Estimates for ideal, clean interfaces

At the surrogate r2SCAN+rVV10 level, I41md NbP(001) on Pm-3m PdCu3(100) shows an interfacial work of separation of 3.97 J/m2.
According to surrogate r2SCAN+rVV10, the Ag(111) (Fm-3m)/MgTe2O5(010) (Pbcn) interface (remark: this method failed a lab check: work of separation) has an interfacial work of separation of 0.7 J/m2.
According to surrogate r2SCAN+rVV10, the WC(10-10) (P-6m2)/K2PdCl6(111) (Fm-3m) interface (remark: this method failed a lab check: work of separation) has an interfacial work of separation of 0.36 J/m2.
At the surrogate r2SCAN+rVV10 level, Pm-3m Ti3AlC(100) on P6/mmm LaZn5(10-10) shows an interfacial work of separation of 2.68 J/m2.
At the surrogate r2SCAN+rVV10 level, the Pt2Ge(10-10) (P-62m)/YSi2(11-20) (P6/mmm) interface shows an interfacial work of separation of 2.71 J/m2.
At the surrogate r2SCAN+rVV10 level, the shcherbinaite-structured V2O5(001)/Ni(111) interface (remark: this method failed a lab check: a work of adhesion's change between two substrates) shows an interfacial work of separation of 1.29 J/m2.
At the surrogate r2SCAN+rVV10 level, the Au(100) (Fm-3m)/IrSi(101) (Pnma) interface shows an interfacial work of separation of 2.72 J/m2.
At the surrogate r2SCAN+rVV10 level, the HfSiS(001) (P4/nmm)/HfN(100) (Fm-3m) interface shows an interfacial work of separation of 1.45 J/m2.
According to surrogate r2SCAN+rVV10, P-6m2 WN(10-10) on I4/mcm Mo2B(001) has an interfacial work of separation of 3.56 J/m2.
At the surrogate r2SCAN+rVV10 level, the ZrO2-terminated cubic perovskite-structured BaZrO3(001)/Zn(0001) interface (remark: this method failed a lab check: a work of adhesion's change between two substrates) shows an interfacial work of separation of 0.74 J/m2.
According to surrogate r2SCAN+rVV10, the LaMg(110) (Pm-3m)/Rb2S(111) (Fm-3m) interface (remark: this method failed a lab check: work of separation) has an interfacial work of separation of 0.37 J/m2.
According to surrogate r2SCAN+rVV10, the TaB2(10-12) (P6/mmm)/LiF(100) (Fm-3m) interface (remark: this method failed a lab check: work of separation) has an interfacial work of separation of 0.93 J/m2.
At the surrogate r2SCAN+rVV10 level, the LuPd(110) (Pm-3m)/YSi(010) (Cmcm) interface shows an interfacial work of separation of 1.71 J/m2.
At the surrogate r2SCAN+rVV10 level, the Ni2In3(0001) (P-3m1)/Ti2O(0001) (P-3m1) interface shows an interfacial work of separation of 3.19 J/m2.
According to surrogate r2SCAN+rVV10, the Sc2C(0001) (P-3m1)/GaN(111)A (F-43m) interface (remark: this method failed a lab check: work of separation) has an interfacial work of separation of 4.39 J/m2.
According to surrogate r2SCAN+rVV10, the SrGa4(101) (I4/mmm)/Co(0001) (P63/mmc) interface has an interfacial work of separation of 3.02 J/m2.
At the surrogate r2SCAN+rVV10 level, the NiGe(101) (Pnma)/CaTiO3(100) (Pnma) interface (remark: this method failed a lab check: work of separation) shows an interfacial work of separation of 1.11 J/m2.
According to surrogate r2SCAN+rVV10, the Ba2TiSi2O8(110) (P4bm)/B6P(01-12) (R-3m) interface has an interfacial work of separation of 1.8 J/m2.
According to surrogate r2SCAN+rVV10, P4/mmm TiAl(110) on F-43m ZnS(110) (remark: this method failed a lab check: work of separation) has an interfacial work of separation of 1.41 J/m2.
At the surrogate r2SCAN+rVV10 level, P21/m Ir4Si5(001) on P63/mmc WSe2(0001) (remark: this method failed a lab check: work of separation) shows an interfacial work of separation of 0.53 J/m2.
At the surrogate r2SCAN+rVV10 level, the K2MgH4(001) (I4/mmm)/AlP(100) (F-43m) interface shows an interfacial work of separation of 1 J/m2.
According to surrogate r2SCAN+rVV10, the SiC(11−20) (4H type)/Ca(001) interface (remark: this method failed its lab check) has an interfacial work of separation of 2.32 J/m2.
At the surrogate r2SCAN+rVV10 level, the PaN(111) (Fm-3m)/YbHg(111) (Pm-3m) interface shows an interfacial work of separation of 2.22 J/m2.
At the surrogate r2SCAN+rVV10 level, the Sr2B2O5(001) (P21/c)/NaMgF3(010) (Pnma) interface shows an interfacial work of separation of 0.94 J/m2.